Within ML-r2SCAN with HSE06 band edges, PdZn on Ge(111) (remark: this method failed a lab check) is found to have a Φ_Bn of 0.6 eV. monoclinic C₃H₆RbNO₅ in P2₁/c, No. 14 was studied in ML-r2SCAN+rVV10, where its bulk elastic modulus equals 24 GPa. Within ML-r2SCAN+rVV10, amorphous Si₀.₄₆C₀.₃N₀.₂₄:H (50 at.% H, mass density 2.229 g cm⁻³) (remark: a learned potential made the glass) is found to have a Young's modulus of elasticity of 118 GPa. Within ML-r2SCAN+rVV10 with HSE06 band edges, BaZnO₂ (10-10) [P3₁21] covered by TmTl (100) [Pm-3m] (remark: this method failed a lab check; 4f levels left out) is found to have a Φ_Bn of 0.4 eV. Vac(Hf) migration in orthorhombic Hf₂Re in Pbcn, No. 60 (path: the easiest) was studied in ML-r2SCAN on a learned potential's paths, where its activation energy for migration equals 1.1 eV. tetragonal ScNbF₇ in P4₂nm, No. 102 was studied in ML-HSE06, where its static relative permittivity equals 8. Within ML-r2SCAN, cubic MgTiNiCu in F-43m, No. 216 is found to have a plasma energy of 4.4 eV. The Cd(Te) defect in cubic ordered Mg₀.₁₂₅Cd₀.₈₇₅Te in F-43m, No. 216 was studied in ML-HSE06 (remark: further charges may be stable), where its (0/-) defect level above the top of the valence band equals 1.7 eV.